Within ML-HSE06, the (010) surface of N4 Sc2 Sr3 in Pnna (from the bulk band edges) is found to have a VBM depth below vacuum of 2.60 eV.
The (011) surface of Sr3Sm20Cu2Pb4S46 in P21/c (from the bulk band edges) was studied in ML-r2SCAN (remark: 4f levels left out), where its VBM depth below vacuum equals 5.21 eV.
Within ML-r2SCAN, the (01-1) surface of SrY2B4O10 in P-1 (from the bulk band edges) is found to have a VBM depth below vacuum of 6.69 eV.
Within ML-r²SCAN+rVV10, the (01-18) surface of Ag8 Cs5 Fr35 Sb16 in R-3m (from the bulk band edges) is found to have a VBM depth below vacuum of 2.19 eV.
The (11-1) surface of K7 Li1 O12 Pb8 in P1 (from the bulk band edges) was studied in ML-HSE06, where its VBM depth below vacuum equals 3.87 eV.
Within ML-r²SCAN+rVV10, the (001) surface of Ac1 Ba1 Ga1 S4 in P21/m (from the bulk band edges) is found to have a VBM depth below vacuum of 3.70 eV.
The (001) surface of CaIrO3 in Pnma (from the bulk band edges) was studied in ML-r2SCAN, where its VBM depth below vacuum equals 4.78 eV.
The (100) surface of PaH8C14O6 in C2/m (from the bulk band edges) was studied in ML-HSE06, where its VBM depth below vacuum equals 6.12 eV.
Within ML-r2SCAN, the (100) surface of Bi1 In1 O3 in Pnma (from the bulk band edges) is found to have a VBM depth below vacuum of 6.12 eV.
Within ML-r2SCAN, the (100) surface of Nd2 O9 W2 in P21/c (from the bulk band edges) (remark: 4f levels left out) is found to have a VBM depth below vacuum of 6.75 eV.
The (10-2) surface of O13 P3 W2 in P21/c (from the bulk band edges) was studied in ML-r²SCAN+U, where its VBM depth below vacuum equals 7.77 eV.
The (001) surface of Bi1 Se3 Tb1 in Pnma (from the bulk band edges) was studied in ML-HSE06 (remark: 4f levels left out), where its VBM depth below vacuum equals 5.91 eV.